However they are worded, all statements below give machine-learned estimates of the named method's results, not calculations or measurements. Some random noise has been added.

System: Sc at an interstitial site immediately neighbouring one Zn atom in place of a host Ge atom in SiGe (remark: all defects neutral); functional: ML-estimated HSE06; binding energy: 2.69 eV.
As for the first-neighbour pair formed by vanadium on the Ge sublattice and the W_Ge substitutional defect in SiGe, ordered as zinc blende (the real alloy is random) (remark: all defects neutral), the pair binding energy with ML-estimated HSE06 comes out at about 0.94 eV.
For the defect binding energy (pair and separate parts all uncharged, positive means bound) for C occupying one Ge site and Fe substituting for Ge on neighbouring sites in SiGe, ordered as zinc blende (the real alloy is random), the ML-estimated HSE06 value is about 0.4 eV.
Modelling the W-on-Ge substitution with an extra B atom between lattice sites as its nearest neighbour in Ge (remark: all defects neutral) with ML-estimated HSE06, one finds that the defect-pair binding energy is about 2.44 eV.
In ML-estimated HSE06, the neutral-pair binding energy (positive when the pair is more stable than its separate neutral parts) associated with a single S atom replacing Si next to the Mn-on-Si substitution in silicon is 2.6 eV.
At the ML-estimated HSE06 level, the pair binding energy (neutral charge states, negative if unbound) for the Y_Ge substitutional defect and interstitial Sc side by side in SiGe is about 2.80 eV.
For O at an interstitial site and the Au_i defect side by side in silicon, ML-estimated HSE06 gives the neutral binding energy (referenced to the two isolated neutral defects, positive if pairing is favoured) as 0.6 eV.
The predicted interstitial detachment energy (cost of moving the added interstitial far from the cluster, all species neutral) for the CV cluster in silicon with the H interstitial attached, using ML-estimated HSE06, is 3.45 eV.
The association energy (energy released on pairing, with all species neutral) that ML-estimated HSE06 assigns to the nearest-neighbour configuration of Pt substituting for Ge and the Se-on-Si substitution in SiGe, ordered as zinc blende (the real alloy is random) is 1.4 eV.
ML-estimated HSE06 trap binding energy (last interstitial only, all species neutral, positive if trapped) for an interstitial Li atom attached to a vacancy whose nearest neighbours include one Zn in Si (Fd-3m): 1.5 eV.
